# Predictions of a model fitted to DFT for materials that may not exist (not simulated directly)

ML-DFT (r2SCAN) run on Hf2AlInC (#123) finished: transverse speed of sound = 2.89 km/s
ML-DFT (r2SCAN) run on Hf5Ga3Cu4Si2Pd3 (#216) finished: cell volume per atom = 16.1 Å³ per atom